{"compound": "C6H6ClCuNO3", "space_group": "P-1", "system": "neutral O vacancy, O-rich", "method": "ML-DFT-HSE06", "formation energy E_f [eV]": 2.79}
{"compound": "GaMn3HfSb6Se15", "space_group": "#2", "method": "ML-r²SCAN+rVV10", "shear modulus [GPa]": 16.8}
{"compound": "MnSnSeS", "space_group": "#156", "method": "ML-r²SCAN+rVV10", "average lattice thermal conductivity κL at 300 K without isotope scattering (Boltzmann transport equation, r2SCAN) [W/m·K]": 2.26}
{"compound": "AlLu3S6", "space_group": "#206", "method": "ML-r²SCAN+D4", "compression modulus [GPa]": 78}
{"compound": "BiAsO3", "space_group": "#109", "method": "ML-DFT-r2SCAN", "compression modulus [GPa]": 25.4}
{"compound": "CoAl in contact with H-terminated diamond(111)", "method": "ML-r²SCAN with HSE06 band edges", "remark": "this method failed a lab check", "n-type Schottky barrier [eV]": 4.75}
{"compound": "Cr4SnTe7", "space_group": "#164", "system": "neutral tellurium vacancy, Te-rich chemical potentials", "method": "ML-r²SCAN+rVV10", "formation energy E_f [eV]": 1.79}
{"compound": "Al2BiP", "space_group": "I-42d", "system": "interstitial H", "method": "an ML model of the study of a defect (r²SCAN+rVV10, against HSE06's band edges)", "remark": "further charges may be stable", "defect formation energy for a midgap Fermi level, minimized over the allowed atomic chemical potentials [eV]": 1.52}